Machine-learning estimates, not calculations

{"compound": "wurtzite gallium nitride", "space_group": "#186", "system": "germanium-for-gallium substitution paired with an interstitial beryllium atom", "method": "estimated HSE06 hybrid DFT", "binding energy (positive if they attract) (Ge_Ga(+1) + Be_i(+2) → Ge_Ga–Be_i(+3)) [eV]": -1.04}
{"compound": "m-zirconia", "system": "sulfur-for-oxygen substitution paired with an yttrium-for-zirconium substitution", "method": "ML-predicted HSE06 hybrid DFT", "binding energy (positive if they attract) (between neutral defects) [eV]": 1.41}
{"compound": "zinc-blende gallium antimonide", "space_group": "#216", "system": "aluminum-for-gallium substitution paired with a tin-for-gallium substitution", "method": "ML-predicted HSE06 hybrid DFT", "binding energy (positive if they attract) (Fermi level at mid-gap) [eV]": 0}
{"compound": "diamond (carbon)", "system": "oxygen on a lattice site paired with an interstitial sodium atom", "method": "ML-estimated HSE06 hybrid DFT", "binding energy (positive if they attract) (O_C(-2) + Na_i(+1) → O_C–Na_i(-1)) [eV]": 5.1}
{"compound": "wurtzite zinc oxide", "system": "interstitial beryllium atom paired with an interstitial vanadium atom", "method": "ML-estimated HSE06 hybrid DFT", "binding energy (positive if they attract) (between neutral defects) [eV]": -0.06}
{"compound": "monoclinic HfO2", "space_group": "P21/c", "system": "Nb on Hf's site next to W on Hf's site", "method": "ML-estimated HSE06 hybrid DFT", "binding energy (positive if they attract) (Nb_Hf(-1) + W_Hf(0) → Nb_Hf–W_Hf(-1)) [eV]": 0.08}
{"compound": "4H-silicon carbide", "system": "aluminum-for-carbon substitution paired with a fluorine-for-silicon substitution", "method": "ML-HSE06 hybrid DFT", "binding energy (positive if they attract) (between neutral defects) [eV]": 4.08}
{"compound": "beta-gallium oxide", "system": "potassium-for-gallium substitution paired with a zinc-for-gallium substitution", "method": "ML-HSE06 hybrid DFT", "binding energy (positive if they attract) (K_Ga(-2) + Zn_Ga(-1) → K_Ga–Zn_Ga(-3)) [eV]": -0.69}
{"compound": "ZB indium phosphide", "system": "lanthanum-for-indium substitution paired with a zinc-for-indium substitution", "method": "estimated HSE06 hybrid DFT", "binding energy (positive if they attract) (La_In(0) + Zn_In(-1) → La_In–Zn_In(-1)) [eV]": 0.08}
{"compound": "bixbyite In2O3", "space_group": "Ia-3", "system": "Mo on In's site next to Te on O's site", "method": "ML-predicted HSE06 hybrid DFT", "binding energy (positive if they attract) (between neutral defects) [eV]": 0.51}
{"compound": "wurtzite BeO", "space_group": "P63mc", "system": "C on O's site next to interstitial Cu", "method": "estimated HSE06 hybrid DFT", "binding energy (positive if they attract) (C_O(0) + Cu_i(+2) → C_O–Cu_i(+2)) [eV]": 1.71}
{"compound": "cubic Y2O3", "space_group": "Ia-3", "system": "C on Y's site next to interstitial Be", "method": "ML-estimated HSE06 hybrid DFT", "binding energy (positive if they attract) (C_Y(-3) + Be_i(0) → C_Y–Be_i(-3)) [eV]": 3.37}
{"compound": "zinc-blende ZnSe", "space_group": "F-43m", "system": "Mo on Zn's site next to Ti on Zn's site", "method": "surrogate HSE06 hybrid DFT", "binding energy (positive if they attract) (between neutral defects) [eV]": 0.27}
{"compound": "HfZrO4 (HZO)", "space_group": "#7", "system": "arsenic-for-oxygen substitution paired with a rhenium-for-hafnium substitution, ordered mixed crystal", "method": "ML-estimated HSE06 hybrid DFT", "binding energy (positive if they attract) (As_O(+5) + Re_Hf(+3) → As_O–Re_Hf(+8)) [eV]": -1.33}
{"compound": "rutile SnO2", "space_group": "P42/mnm", "system": "Ca on Sn's site next to Y on Sn's site", "method": "ML-predicted HSE06 hybrid DFT", "binding energy (positive if they attract) (Ca_Sn(0) + Y_Sn(-1) → Ca_Sn–Y_Sn(-1)) [eV]": 0.79}
{"compound": "alpha-alumina", "space_group": "#167", "system": "niobium-for-aluminum substitution paired with an yttrium-for-aluminum substitution", "method": "surrogate HSE06 hybrid DFT", "binding energy (positive if they attract) (between neutral defects) [eV]": 0.31}